Machine-learning estimates, not calculations

Within estimated r²SCAN+rVV10, Ibam SiSe2(010) on Pnma LaYO3(100) is found to have a separation work of 0.4 J m-2.
Within estimated r²SCAN+rVV10, P-3m1 TiTe2(0001) on Fm-3m Na2S(111) (remark: this method failed a lab check: work of separation) is found to have a separation work of 0.27 J m-2.
Within estimated r²SCAN+rVV10, Fm-3m Ag(100) on F-43m CdS(100) (remark: this method failed a lab check: work of separation) is found to have a separation work of 0.99 J m-2.
Within estimated r²SCAN+rVV10, P-6m2 WC(11-20) on Cmc21 Si2N2O(100) (remark: this method failed a lab check: work of separation) is found to have a separation work of 3.24 J m-2.
AgScSe2(0001) covered by Lu2Ti2O7(110) was studied in estimated r²SCAN+rVV10, where its separation work equals 0.88 J m-2.
Mn2Au(103) covered by tetragonal MoO2(100) was studied in estimated r²SCAN+rVV10, where its separation work equals 1.8 J m-2.
Cu3Au(111) covered by HfB12(111) was studied in estimated r²SCAN+rVV10, where its separation work equals 3.76 J m-2.
InPO4(011) covered by LuS(100) was studied in estimated r²SCAN+rVV10 (remark: this method failed a lab check: work of separation), where its separation work equals 2.23 J m-2.
Within estimated r²SCAN+rVV10, AgCuS(010) covered by Ru(10-10) (remark: this method failed a lab check: work of separation) is found to have a separation work of 2.85 J m-2.
Fm-3m Au(111) on Pm-3n V3Si(100) was studied in estimated r²SCAN+rVV10, where its separation work equals 3.15 J m-2.
Within estimated r²SCAN+rVV10, Nb4O5(100) covered by TiW(100) [bcc (100)] is found to have a separation work of 4.3 J m-2.
Within estimated r²SCAN+rVV10, AlNbO4(20-1) covered by HoTl(100) (remark: this method failed a lab check: work of separation) is found to have a separation work of 2.26 J m-2.
SrCaSi(001) covered by LaCuO2(01-12) was studied in estimated r²SCAN+rVV10, where its separation work equals 1.02 J m-2.
CoCr2O4(110) covered by LaYO3(100) was studied in estimated r²SCAN+rVV10, where its separation work equals 2.82 J m-2.
Within estimated r²SCAN+rVV10, Pmn21 Ag3AsS4(010) on P63mc MgTe(10-10) is found to have a separation work of 0.48 J m-2.
Within estimated r²SCAN+rVV10, Pmmn RuB2(110) on I4/mmm ZrH2(112) is found to have a separation work of 2.87 J m-2.